Predictions of a model fitted to DFT for materials that may not exist

Formula & Symmetry & Case & Functional & Remark & Result \\
\hline
Sn$_3$W$_4$S$_{11}$ & P3, #143 & - & ML-r2SCAN meta-GGA & - & formation energy from the elements -0.8 eV/atom \\
film of Ta$_2$C(0001) on ZnGa$_2$Se$_4$(100) & - & - & ML-r2SCAN+rVV10 with HSE06 band edges & this method failed a lab check & Schottky barrier to the conduction band 1.4 eV \\
PaSbO$_5$ & Pmma, #51 & - & ML-r2SCAN meta-GGA & - & ion-clamped dielectric constant 4.4 \\
Cd$_3$Se$_2$Te & Cc, #9 & Te interstitial (Te$_{\mathrm{i}}$), at the chemical potential limit most favorable to the defect & ML-r2SCAN with HSE06 band edges & further charges may be stable & formation energy (E$_F$ = E$_g$/2) 2.0 eV \\
NaAuIn2 & Cmcm & - & ML-r2SCAN meta-GGA & - & B$_0$ 50 GPa \\
LiSiNbO$_5$ & Pnma, #62 & (1 0 2)-oriented surface & ML-r2SCAN+rVV10 & - & ionization potential (IP) 6.8 eV \\
Cr5GeB2 & I4/mcm & - & ML-DFT (PBEsol) & - & formation energy from the elements -0.3 eV/atom \\
InAl$_2$N$_3$ & Cc, #9 & N-on-In antisite (N$_{\mathrm{In}}$) & ML-HSE06 hybrid DFT & further charges may be stable & (0/1-) charge transition level above the VBM 2.4 eV \\